Neural-network predictions for real and hypothetical materials

Mg<sub>2</sub>CuZn<sub>2</sub>Sc(103) (P4/mmm, no. 123) / an ML model of the study of adsorption in HSE06 (starting from r2SCAN's structures) / energy of adsorption of CH<sub>3</sub> from the Heyd–Scuseria–Ernzerhof (HSE06) functional: 0.2 eV
amorphous Al69Ge19Si9B3 oxide / ML-r2SCAN+rVV10 (remark: a learned potential made the glass) / elastic modulus (E): 130 GPa
TaVPdIr (I-4m2) / ML-r²SCAN / estimated band gap: 0.0 eV
amorphous Si74Ca16Y10 oxide / ML-r2SCAN+rVV10 (remark: a learned potential made the glass) / elastic modulus (E): 70 GPa
La<sub>6</sub>CBi<sub>2</sub>N (Fm-3m, no. 225) / ML-r²SCAN / enthalpy of formation: -0.9 eV atom⁻¹
Fm-3m K2Te(111) on P63/mmc Pr(0001) / ML-r2SCAN+rVV10 (remark: this method failed a lab check) / separation work: 0.6 J/m²
non-crystalline germanium-arsenic-selenium (25 at.% Ge, 10 at.% As and 65 at.% Se) / an ML model of a learned potential / density: 4.0 g/cm³
C<sub>4</sub>H<sub>4</sub>Mn<sub>3</sub>O<sub>10</sub>P<sub>2</sub> (P-1, no. 2) / ML-r2SCAN+U+rVV10 / m<sub>e</sub>*: 10 m₀